Machine-learning estimates, not calculations

ML-estimated HSE06 gives a defect pair of an Al-for-La substitution and a Sc-for-La substitution (Al_La–Sc_La) in hexagonal La₂O₃ (remark: shallow levels aren't counted) a transition level ε(1+/0) measured from the VBM of 0.67 eV.
estimated HSE06 predicts that Fe on Ga's site next to interstitial Na in beta-Ga2O3 [C2/m] (remark: shallow levels aren't counted) has a transition level ε(1+/0) measured from the VBM of 3.17 eV.
ML-estimated HSE06 gives a defect pair of a C-for-N substitution and a Te-for-N substitution (C_N–Te_N) in beta-Si₃N₄ (remark: shallow levels aren't counted) a transition level ε(2+/1+) measured from the VBM of 1 eV.
ML-predicted HSE06 gives a defect pair of a Mo-for-Hf substitution and an O interstitial (Mo_Hf–Oᵢ) in ferroelectric orthorhombic HfO₂ (remark: shallow levels aren't counted) a transition level ε(1-/2-) measured from the VBM of 3.68 eV.
estimated HSE06 gives a defect pair of a P-for-Ga substitution and an As monovacancy (P_Ga–V_As) in zinc-blende GaAs [F4̄3m] (remark: shallow levels aren't counted) a transition level ε(1+/0) measured from the VBM of 0.88 eV.
ML-estimated HSE06 predicts that a defect pair of a Ba-for-Al substitution and a Ti-for-Al substitution (Ba_Al–Ti_Al) in wurtzite AlN [P6₃mc] (remark: shallow levels aren't counted) has a transition level ε(0/1-) measured from the VBM of 4.24 eV.
ML-estimated HSE06 predicts that interstitial Co next to interstitial N in 3C-SiC [F-43m] (remark: shallow levels aren't counted) has a transition level ε(2+/1+) measured from the VBM of 0.4 eV.
ML-HSE06 predicts that a defect pair of a Ga interstitial and Ni in an interstitial position (Gaᵢ–Niᵢ) in hexagonal GaN (remark: shallow levels aren't counted) has a transition level ε(4+/3+) measured from the VBM of 0.05 eV.
estimated HSE06 predicts that a defect pair of a Cl-for-O substitution and a F-for-O substitution (Cl_O–F_O) in zircon (ZrSiO₄) (remark: shallow levels aren't counted) has a transition level ε(0/2-) measured from the VBM of 5.99 eV.
ML-predicted HSE06 gives a defect pair of a S-for-O substitution and Cl in an interstitial position (S_O–Clᵢ) in bixbyite In₂O₃ (remark: shallow levels aren't counted) a transition level ε(3+/1+) measured from the VBM of 1.25 eV.
estimated HSE06 predicts that a defect pair of an Ag substitutional and an In substitutional (Ag_Si–In_Si) in diamond cubic Si [Fd3̄m] (remark: shallow levels aren't counted) has a transition level ε(0/1-) measured from the VBM of 0.67 eV.
ML-predicted HSE06 gives a defect pair of a Cl-for-O substitution and a Hf-for-Zr substitution (Cl_O–Hf_Zr) in m-ZrO₂ (remark: shallow levels aren't counted) a transition level ε(3+/1+) measured from the VBM of 0.53 eV.
estimated HSE06 gives a defect pair of a Be-for-Zr substitution and an Y-for-Hf substitution (Be_Zr–Y_Hf) in ordered Hf₀.₅Zr₀.₅O₂ [Pc] (ordered alloy) (remark: shallow levels aren't counted) a transition level ε(0/1-) measured from the VBM of 1.05 eV.
ML-predicted HSE06 predicts that a defect pair of an As-for-Si substitution and Cu in an interstitial position (As_Si–Cuᵢ) in zinc-blende Si₀.₅Ge₀.₅ (ordered alloy) (remark: shallow levels aren't counted) has a transition level ε(2+/0) measured from the VBM of 0.59 eV.
ML-estimated HSE06 gives a defect pair of an Al monovacancy and Fe in an interstitial position (V_Al–Feᵢ) in α-Al₂O₃ (remark: shallow levels aren't counted) a transition level ε(1-/2-) measured from the VBM of 4.77 eV.
ML-predicted HSE06 gives a defect pair of a F-for-P substitution and a Mo-for-Ga substitution (F_P–Mo_Ga) in zinc-blende GaP (remark: shallow levels aren't counted) a transition level ε(3+/2+) measured from the VBM of 0.26 eV.
ML-estimated HSE06 gives N on O's site next to S on O's site in wurtzite ZnO [P63mc] (remark: shallow levels aren't counted) a transition level ε(3+/1+) measured from the VBM of 0.54 eV.
estimated HSE06 predicts that B on Si's site next to Y on Si's site in α-quartz SiO2 [P3221] (remark: shallow levels aren't counted) has a transition level ε(1+/0) measured from the VBM of 1.06 eV.
surrogate HSE06 gives Fe on B's site next to a vacancy of B in BN [F-43m] (remark: shallow levels aren't counted) a transition level ε(2-/3-) measured from the VBM of 3.77 eV.
ML-estimated HSE06 predicts that a defect pair of a N-for-O substitution and a Sn-for-Mg substitution (N_O–Sn_Mg) in magnesium oxide (MgO) [Fm3̄m] (remark: shallow levels aren't counted) has a transition level ε(1+/1-) measured from the VBM of 5.32 eV.
surrogate HSE06 gives a defect pair of a F-for-O substitution and Mn in an interstitial position (F_O–Mnᵢ) in rutile SnO₂ [P4₂/mnm] (remark: shallow levels aren't counted) a transition level ε(4+/3+) measured from the VBM of 0.86 eV.
ML-estimated HSE06 predicts that Ge on Y's site next to W on Y's site in cubic Y2O3 [Ia-3] (remark: shallow levels aren't counted) has a transition level ε(1-/2-) measured from the VBM of 4.86 eV.
estimated HSE06 gives a defect pair of a Sb-for-Ca substitution and H in an interstitial position (Sb_Ca–Hᵢ) in alpha-CaF₂ (remark: shallow levels aren't counted) a transition level ε(2+/0) measured from the VBM of 4.88 eV.
estimated HSE06 gives a defect pair of an Ag-for-Si substitution and an Al-for-Si substitution (Ag_Si–Al_Si) in Si₂N₂O [Cmc2₁] (remark: shallow levels aren't counted) a transition level ε(0/1-) measured from the VBM of 1.14 eV.